Calculated results with some random noise added

formula; space group; system; functional; remark; result
Sc2O3; -; Co_i in the +1 charge state, bixbyite, unpaired electrons: 2; approximate r2SCAN; -; migration barrier (in all three dimensions) 1.36 eV
wurtzite BeO; -; vacancy-mediated S_O (V_O partner) with charge +2; approximate r2SCAN; -; migration barrier (within the (0 0 1) plane) 2.98 eV
AlN; P63mc; H migration by the interstitial mechanism, wurtzite, charge -1; approximate HSE06; -; diffusion barrier (along [0 0 1]) 2.05 eV
zinc-blende ZnSe; -; interstitial Ti carrying total charge +2, unpaired electrons: 2; approximate r2SCAN; The search reached its limit of time before it had tried every likely hop, so a lower path is likelier than usual; long-range migration barrier (in all three dimensions) 1.15 eV
CaF2; Fm-3m; diffusing P interstitials with charge -1, fluorite-type; approximate r2SCAN; -; diffusion barrier (within the (1 1 1) plane) 0.02 eV
Y3Al5O12; Ia-3d; In(i) in the +3 charge state, garnet; approximate r2SCAN; -; diffusion barrier (in all three dimensions) 1.78 eV
zinc-blende GaAs; -; Zr(i) with charge +2, unpaired electrons: 2; approximate HSE06; "The search reached its limit of time before it had tried every likely hop, so a lower path is likelier than usual; If the spin changes on the way, to 0 unpaired electrons, the barrier in r2SCAN could be as low as 1.20 eV; If the spin changes on the way, to 0 unpaired electrons, the barrier in HSE06 could be as low as 1.32 eV"; migration barrier (in all three dimensions) 2.69 eV
Y2O3; -; +2 state of the Ni interstitial, bixbyite, unpaired electrons: 2; approximate HSE06; -; migration barrier (in all three dimensions) 0.78 eV
SnO; P4/nmm; Mo_int in charge state +2, tetragonal, unpaired electrons: 2; approximate HSE06; The search reached its limit of time before it had tried every likely hop, so a lower path is likelier than usual; kinetic barrier to long-range diffusion (within the (0 0 1) plane) 1.82 eV
In2O3; Ia-3; interstitial C diffusion, bixbyite, charge +4; approximate r2SCAN; -; long-range migration barrier (in all three dimensions) 2.05 eV
β-Ga2O3; -; interstitial Sb atoms in charge state +3; approximate r2SCAN; -; migration enthalpy (along [0 1 0]) 1.39 eV
C; -; Ge_C with a neighbouring V_C carrying total charge -2, diamond-cubic; approximate r2SCAN; -; migration barrier (in all three dimensions) 8.56 eV
Cu; -; vacancy-assisted Ru on Cu sites (with V_Cu), fcc; approximate r2SCAN; -; migration barrier (in all three dimensions) 1.08 eV
ZnO; -; vacancy-assisted Sc on Zn sites (with V_Zn) in the -1 charge state, wurtzite; approximate r2SCAN; -; migration barrier (within the (0 0 1) plane) 1.11 eV
ZrO2; P21/c; N migration by the vacancy mechanism, monoclinic, on O's site, paired with a vacancy of O, charge +1; approximate r2SCAN; -; migration barrier (within the (1 0 0) plane) 2.31 eV
rutile GeO2; -; interstitially diffusing Si, q = +2; approximate HSE06; At the lowest form or the saddle a carrier is only weakly bound, and spreads over much of the supercell; migration barrier (along [0 0 1]) 1.71 eV
CdTe; -; +3 state of B in interstitial configuration, zinc-blende; approximate HSE06; -; hopping barrier for long-range diffusion (in all three dimensions) 1.08 eV
SnO2; P42/mnm; Ti(Sn) diffusing via V(Sn) in the -4 charge state, rutile; approximate r2SCAN; -; diffusion barrier (along [0 0 1]) 3.19 eV
Ti; P63/mmc; Ge_Ti with a neighbouring V_Ti, hcp; approximate r2SCAN; -; migration barrier (within the (0 0 1) plane) 1.13 eV
germanium; -; Co on interstitial sites in charge state +1, unpaired electrons: 2; approximate r2SCAN; The search reached its limit of time before it had tried every likely hop, so a lower path is likelier than usual; migration energy (in all three dimensions) 0.64 eV
TiSi2; Fddd; Co migration by the vacancy mechanism, C54, on Ti's site, paired with a vacancy of Ti; approximate r2SCAN; The search reached its limit of time before it had tried every likely hop, so a lower path is likelier than usual; migration barrier (along [1 -1 0]) 3.51 eV
rhombohedral LiTaO3; -; diffusing Ni interstitials with charge +2, unpaired electrons: 2; approximate r2SCAN; -; diffusion barrier (within the (0 0 1) plane) 1.62 eV
HfSiO4; I41/amd; interstitial Cl in the -1 charge state, zircon-type; approximate r2SCAN; In r2SCAN a form with the displaced host atom further from the guest, or the host further rearranged, lies up to 0.6 eV below the lowest compact form; diffusion barrier (along [0 0 1]) 0.49 eV
Cu2O; Pn-3m; interstitial Mg diffusion, cuprite, charge +2; approximate r2SCAN; The lowest form's or the saddle's largest moves, in the smaller cell and then in HSE06, add up to over 0.8 Å, so HSE06's value is less sure; kinetic barrier to long-range diffusion (in all three dimensions) 0.58 eV
MoS2; P63/mmc; 0 state of interstitially diffusing As, bulk 2H, unpaired electrons: 1; approximate r2SCAN; "r2SCAN's barrier changed by -0.16 eV from the smaller supercell to the larger, so it may not be converged in the cell's size; By r2SCAN's final energies the form with 3 unpaired electrons is 0.04 eV lower, but its own barrier failed a test"; kinetic barrier to long-range diffusion (within the (0 0 1) plane) 0.12 eV
SiC; P63mc; interstitial Au diffusion, 4H, charge -1; approximate HSE06; -; migration enthalpy (within the (0 0 1) plane) 1.53 eV
wurtzite GaN; -; Be_Ga–V_Ga complex carrying total charge -4; approximate r2SCAN; The guest and the vacancy have formal charges of one sign, so they may repel, and be kept together only by the definition; activation energy for migration (within the (0 0 1) plane) 1.76 eV
SrTiO3; -; Sn_i in the +4 charge state, tetragonal; approximate HSE06; -; migration barrier (in all three dimensions) 1.96 eV
fcc Pt; -; Ti_Pt-V_Pt pair; approximate r2SCAN; The lowest form has the vacancy as far from the guest as the definition allows, so they may repel, and be kept together only by the definition; diffusion barrier (in all three dimensions) 1.72 eV
hexagonal La2O3; -; F_O–V_O pair [+3]; approximate r2SCAN; The guest and the vacancy have formal charges of one sign, so they may repel, and be kept together only by the definition; migration barrier (within the (0 0 1) plane) 0.96 eV
SiGe; F-43m; interstitial Cr diffusion, ordered zinc-blende, charge +1, unpaired electrons: 5; approximate HSE06; -; rate-limiting migration barrier (in all three dimensions) 0.84 eV
AlAs; F-43m; Ag_int^+1, zinc-blende; approximate r2SCAN; -; migration barrier (in all three dimensions) 0.31 eV